Approximate values from a learned model for materials that may not exist:

With ML-r2SCAN, we obtain for a neutral titanium monovacancy in Ti10Si3Sn8Ru13 (space group R3m) (titanium-rich environment) a formation energy of 0.97 eV.
With ML-r2SCAN, we obtain for a neutral oxygen monovacancy in Ca2AlCrO5 (space group Ima2) (oxygen-rich environment) a formation energy of 5.57 eV.
With ML-r2SCAN, we obtain for a neutral nitrogen monovacancy in ZnGa2GeN4 (space group I-42m) (nitrogen-rich environment) a formation energy of 3.48 eV.
Calculations on a neutral terbium monovacancy in Tb2ReB6 (space group Pbam) (terbium-rich environment) with ML-r2SCAN yield a formation energy of 5.24 eV.
Calculations on a neutral Si vacancy in LuOs2SiC (space group Cmcm) (Si-rich) with ML-r2SCAN yield a formation energy of 3.62 eV.
Calculations on a neutral cadmium monovacancy in Zr2Cd2Si3 (space group Cmcm) (cadmium-rich environment) with ML-r2SCAN yield a formation energy of 0.35 eV.
With ML-r2SCAN, we obtain for a neutral O vacancy in Y3Al2O7 (space group I4/mmm) (O-rich) a formation energy of 6.23 eV.
Calculations on a neutral Te vacancy in Ba4VBiTeN2 (space group P-31c) (Te-rich) with ML-r2SCAN+rVV10 yield a formation energy of 4.19 eV.
With ML-r2SCAN, we obtain for a neutral Zn vacancy in CaZnO2 (space group R-3m) (Zn-rich) a formation energy of 5.08 eV.
With ML-r2SCAN, we obtain for a neutral nitrogen monovacancy in MgAl2GeN4 (space group I-42m) (nitrogen-rich environment) a formation energy of 4.85 eV.
Calculations on a neutral S vacancy in Ba2SiS4 (space group Ama2) (S-rich) with ML-r2SCAN+rVV10 yield a formation energy of 3.19 eV.
Calculations on a neutral tellurium monovacancy in TeAuGa2 (space group P21) (tellurium-rich environment) with ML-r2SCAN yield a formation energy of 1.91 eV.